Rough figures, taken from calculations and perturbed at random

With approximate HSE06, we obtain for P on Si's site next to Si on Hf's site in HfSiO4 [I41/amd] (remark: P_Si–Si_Hf(-4) may not be converged; the host may rearrange around P_Si–Si_Hf(-4)) an association energy (energy released on pairing) for ($\mathrm{P_{Si}}$-$\mathrm{Si_{Hf}}$)$^{4-}$ formed from $\mathrm{P_{Si}}^{2-}$ + $\mathrm{Si_{Hf}}^{2-}$ of 1.83 eV.
Calculations on the Mg–Mg complex (MgAl–MgAl) in theta-Al$_2$O$_3$ [C2/m] with approximate HSE06 yield an association energy (energy released on pairing) for ($\mathrm{Mg_{Al}}$-$\mathrm{Mg_{Al}}$)$^{0}$ formed from $\mathrm{Mg_{Al}}^{0}$ + $\mathrm{Mg_{Al}}^{0}$ of -0.05 eV.